Calculated results with some random noise added

At the approximate r2SCAN level, vacancy-assisted diffusion of substitutional carbon on oxygen sites in trigonal SiO2 (space group P3_221, #154) (α-quartz, neutral charge state, unpaired electrons: 2) (remark: The r2SCAN search in the smaller supercell gave a path whose top lies 0.2 eV above this path's highest saddle in that same cell) shows a migration barrier (in all three dimensions) of 4.24 eV.

At the approximate HSE06 level, the vacancy–carbon complex (V_O–C_O) in alpha-Al2O3 shows a transition level above valence band (0/-1) of 4.8 eV.

According to approximate HSE06, the oxygen–gallium complex (O_i–Ga_Zn) in monoclinic indium gallium zinc oxide (InGaZnO4) (space group P2/m, #10) (ordered alloy) has a binding energy (positive if they attract) (Ga_Zn(+1) + O_i(0) → Ga_Zn–O_i(+1)) of -0.35 eV.

At the approximate HSE06 level, a vacancy of B next to a vacancy of N in BN (space group F-43m) (remark: v_N can rearrange into a lower defect) shows a binding energy (positive if they attract) (v_B(-1) + v_N(+1) → v_B–v_N(0)) of 2.57 eV.